Estimated by a model fitted to DFT

polar orthorhombic HfO2, B_i, q = -3 by ML-HSE06 -> diffusion barrier 1.5 eV